compound & symmetry & case & method & remark & formation energy of the defect with the Fermi level at mid-gap, under growth conditions that favour it [eV] \\
\hline
Ge3N4 & P31c & Al on Ge's site & an ML model of the study of a defect (r2SCAN, against HSE06's band edges) & further charges may be stable & 0.6 \\